Estimates for ideal, clean interfaces

ML-estimated r2SCAN+rVV10 gives P42/mnm TaO2(100) on P63/mmc Er(10-10) a work of separation of 3.09 J/m².
ML-estimated r2SCAN+rVV10 gives a film of cubic ZrB<sub>12</sub>(100) on hexagonal GaN(10-10) (remark: this method failed a lab check: work of separation) a work of separation of 2.8 J/m².
ML-estimated r2SCAN+rVV10 gives a film of hexagonal TaB<sub>2</sub>(10-11) on orthorhombic YSi(010) a work of separation of 2.53 J/m².
ML-estimated r2SCAN+rVV10 gives a film of tetragonal AgGaS<sub>2</sub>(110) on trigonal Tm<sub>2</sub>O<sub>2</sub>S(0001) a work of separation of 0.65 J/m².
ML-estimated r2SCAN+rVV10 gives P6/mmm YCu5(0001) on R-3m Ba3P2O8(0001) (remark: this method failed a lab check: work of separation) a work of separation of 0.73 J/m².
ML-estimated r2SCAN+rVV10 gives a film of fcc Ag(111) on hexagonal InN(10-10) (remark: this method failed a lab check: work of separation) a work of separation of 1.54 J/m².
ML-estimated r2SCAN+rVV10 predicts that a film of perovskite Ti<sub>3</sub>AlC(110) on cubic Fe(100) has a work of separation of 5.08 J/m².
ML-estimated r2SCAN+rVV10 gives a film of 1T-PdTe<sub>2</sub>(0001) on cubic PtSn<sub>2</sub>(111) a work of separation of 0.73 J/m².